Machine-learning estimates, not calculations

With estimated HSE06 hybrid DFT, we obtain for substitutional Sb on the Ge site complexed with substitutional Y on the Ge site in rutile germania [P42/mnm] a binding energy (positive if they attract) (Sb_Ge(+1) + Y_Ge(0) → Sb_Ge–Y_Ge(+1)) of 0.18 eV.
Calculations on an O monovacancy complexed with a Cu interstitial in α-quartz silicon dioxide [P3221] with surrogate HSE06 hybrid DFT yield a binding energy (positive if they attract) (v_O(0) + Cu_i(-1) → v_O–Cu_i(-1)) of 0.89 eV.